{"compound": "PbZr₀.₅Sn₀.₅O₃/Ca₀.₅Pb₀.₅Zr₀.₅Hf₀.₅O₃ heterojunction, pseudomorphic on BaSnO₃(001)", "method": "an ML model of a dielectric-dependent hybrid + SOC", "remark": "this method failed a lab check", "valence band offset (first layer relative to the second layer) [eV]": -0.33}